Predictions of a model fitted to DFT for known or invented materials (not first-principles results)

## Fr2SiF6 (space group Fm-3m)
ML-DFT (r2SCAN) results
static relative permittivity: 5.17

## KEuP3O9 (space group P-6c2)
ML-r²SCANh results
static relative permittivity: 5.91

## Li2ZnSeS (space group R3m)
ML-DFT (r2SCAN) results
static relative permittivity: 8.9

## MnZn3In3Mo3F20 (space group Cmcm)
ML-r²SCAN+U and HSE06 results
static relative permittivity: 13.5

## DyMoO4Br (space group P2_1/c)
ML-DFT (r2SCAN) results
static relative permittivity: 10.6

## In15B2As15S62F2 (space group P1)
ML-r²SCAN and r²SCAN+rVV10 results
static relative permittivity: 8.9

## MgYO(GaO3) (space group Pnma)
ML-DFT (r2SCAN) results
static relative permittivity: 12.2

## K5Li5Ca2F14 (space group Cmcm)
ML-DFT (r2SCAN) results
static relative permittivity: 8.1

## Ba2Sr4CaSb3H2 (space group R3)
ML-r²SCAN and r²SCAN+rVV10 results
static relative permittivity: 18.2

## Ba3ScAs3 (space group Cmce)
ML-r²SCAN and r²SCAN+rVV10 results
static relative permittivity: 17.5

## Al3CoSiMo3O18 (space group P2/c)
ML-r²SCAN+U, with HSE06's ε∞ results
static relative permittivity: 11.1

## gold trichloride (AuCl3) (space group P1)
ML-r²SCAN and r²SCAN+rVV10 results
static relative permittivity: 5.61

## Sb3AsHN5 (space group P2_12_12_1)
ML-DFT (r2SCAN) results
static relative permittivity: 16.5

## vanadia (V2O5) (space group Pmmn)
ML-DFT (r2SCAN) results
static relative permittivity: 18.1

## LuHfS4 (space group P2/c)
ML-r²SCAN, with HSE06's ε∞ results
static relative permittivity: 15.8

## Tl2WO6 (space group C2/c)
ML-r²SCANh results
static relative permittivity: 27.4